Machine-learning estimates, not calculations

formula  space group  case  method  remark  result
monoclinic HfO2  -  nearest-neighbour configuration of a single Li interstitial and B at a site normally held by Hf  surrogate HSE06  shallow levels aren't counted  transition level below conduction band (+1/0) 4.91 eV
monoclinic ZrO2  -  Al on Zr's site next to interstitial C  estimated HSE06  shallow levels aren't counted  0/-1 level below the conduction band minimum 1.63 eV
sapphire (Al2O3)  -  Cl on O's site next to interstitial O  ML-HSE06  shallow levels aren't counted  +3/+2 transition level relative to the CBM (downward) 7.96 eV
wurtzite GaN  P63mc  Mo_Ga-V_N complex  estimated HSE06  shallow levels aren't counted  +1/0 thermodynamic level below the CBM 0.99 eV